A machine-learned model estimated all of the following values to approximate the stated functional; they are not calculations or measurements. Some random noise has been added.

We report the surrogate r2SCAN meta-GGA segregation energy (energy change on moving the dopant from inside the semiconductor to its most stable interface site) for interstitial C at the boundary between Si(001) and a film of LaGa$_{2}$ (remark: an idealized interface) as -2.0 eV.
For Be on a host lattice site at the plane of contact between Ni$_{2}$B and Si(001) (remark: an idealized interface), the surrogate r2SCAN meta-GGA segregation energy (best interface site versus semiconductor bulk, negative values favour pile-up) is -1.6 eV.
Note on an overlayer of Nb(110) on Ta-terminated Ta$_{2}$B(001) (CuAl2 type) with B at 2/3 monolayer coverage at the buried interface (remark: this method has passed no lab check, and failed one on pairs that react): work of separation after relaxation with surrogate r2SCAN+rVV10 is 5.14 J/m^2.
Next is a defect pair of sodium on the silicon site and vanadium on the germanium site in zinc-blende Si<sub>0.5</sub>Ge<sub>0.5</sub> (F-43m, ordered mixed crystal), where surrogate HSE06 hybrid DFT puts the binding energy (positive if they attract) (between neutral defects) at 2.9 eV.
For the Na_i defect at the Ge(111) face beneath a layer of VSi$_{2}$ (remark: an idealized interface), we find the surrogate r2SCAN meta-GGA interface segregation energy (referenced to the dopant inside the semiconductor, negative if the best interface site attracts it) to be -0.4 eV.
According to surrogate HSE06 hybrid DFT, the stepwise interstitial binding energy for one H atom in an interstitial position added to the dopant-decorated vacancy CV in diamond-cubic Ge (Fd-3m) (remark: all defects neutral) equals 3.35 eV.
This section concerns the (Fe_Al + Ni_i) complex in θ-Al2O3 (C2/m, no. 12), whose binding energy (positive if they attract) (between neutral defects) in surrogate HSE06 hybrid DFT is 1.8 eV.
For interstitial Fe at the junction of PtTe$_{2}$ and Si(110) (remark: an idealized interface), the segregation energy (energy change on moving the dopant from inside the semiconductor to its most stable interface site) at the surrogate r2SCAN meta-GGA level of theory is -1.8 eV.
The surrogate HSE06 hybrid DFT functional places the pairing energy (neutral pair from neutral constituents, positive if bound) for substitutional Nb on the Ge site next to substitutional Hf on the Ge site in zinc-blende Si0.5Ge0.5 (ordered mixed crystal) at 1.0 eV.
What does surrogate HSE06 hybrid DFT give for the binding energy (neutral defects, positive means attraction) of interstitial Zn next to interstitial Zr in C (Fd-3m)? 4.9 eV.
Surrogate r2SCAN meta-GGA | an interface between Sn (white tin) and Ge(001) containing an interstitial Fe atom (remark: an idealized interface) | bulk-to-interface transfer energy (dopant energy at the best interface site minus that in the semiconductor) | -1.9 eV
